Estimates, from a fitted model

Each compound, then its ML-estimated work function φ [electron volts]
TbTeCl is 4.63
CuCNO is 5.28
SrMn4 is 3.05
Zr0.99Hf0.01C0.91 is 3.85
Y6Nb4Zn3Cd4O26 is 4.64
PdNiO2 is 5.28
Sr2Sm3GaN2 is 2.46
V10Te2Mo4Pd is 4.38
K2SrS2 is 3.13
PdFeO2 is 4.81
Al0.3Sn0.7 is 4.21
La0.18Sr0.82B6 is 2.73
Fe10Se6O27 is 5.58
NaFeP is 2.67
SrLu6 is 2.80
AuBrCl6 is 6.24